Ca4Ta3Ti3V12Ir2 [I-43m]
functional: ML-r²SCAN
vl: 4.84 km/s

ordered MgTe0.5Se0.5 [P-4m2]
functional: ML-r²SCAN
longitudinal piezoelectric d constant maximised over direction: 5.1 pC/N

Pd2AgAu3 [Amm2]
functional: ML-r²SCAN
Im ε_inter at ħω = 1 eV: 21.7

Zn2Ge2AsP3 [C2]
functional: ML-r²SCAN
maximum shear piezoelectric charge constant: 1.62 pC/N

K2NaTaO4 [I-4]
functional: ML-r²SCAN shifted to the HSE06 gap
refractive index at 589 nm: 1.66

SrAgIn2 [Fddd]
functional: ML-r²SCAN
Im ε_inter at ħω = 0.75 eV: 41.9

Ba2Sr(AsO4)2 [R-3m]
functional: ML-r²SCAN
effective mass of holes in the a–b plane: 5.4 m0

RbBaH3 [P63/mmc]
functional: ML-r²SCAN
largest phonon band gap: 290 cm^-1

MgBeSn2As4 [I-4], missing arsenic atom
functional: ML-DD-RSH-CAM
remark: further charges may be stable
Ec − ε(0/-1): 0.73 eV

U2Ta3Se6S9 [P2/m]
functional: ML-r²SCAN+rVV10 and r²SCAN
frequency of the strongest IR mode: 252 cm^-1

BaPd6Pt4 [P-6m2]
functional: ML-r²SCAN
density of states at the Fermi energy: 1.07 per eV per atom

Ba12Co5Pd [C2/m]
functional: ML-r²SCAN+rVV10
largest principal plasma frequency: 1.66 eV

HgNiF2 [R-3m]
functional: ML-r²SCAN
ΘCW: 40 K

Ta4IrC4 [Immm]
functional: ML-r²SCAN
maximum local moment m_max: 0.187 μB

ErPdBi [F-43m]
functional: ML-r²SCAN
refr. index: 4.50

C9H9N3O5 [P21]
functional: ML-r²SCAN+rVV10
energy of the next conduction band above the lowest one: 0.00 eV